# Neural-network predictions for materials that may not exist (not simulated directly)

SnO$_2$-Ga$_2$O$_3$ glass (molar ratio 90.7:9.3) was studied in ML-r²SCAN+rVV10 (remark: a learned potential made the glass), where its E-modulus equals 130 GPa. amorphous Al51Te49 oxide was studied in ML-r²SCAN+rVV10 (remark: a learned potential made the glass), where its E-modulus equals 70 GPa. Sn$_{57}$Ga$_{43}$ glass was studied in ML-r²SCAN+rVV10 (remark: a learned potential made the glass), where its E-modulus equals 55 GPa. Within ML-r²SCAN, Ni$_{85}$Ti$_{12}$N$_3$ glass (remark: a learned potential made the glass; the modulus is about 15% above a fully relaxed glass's) is found to have an E-modulus of 129 GPa.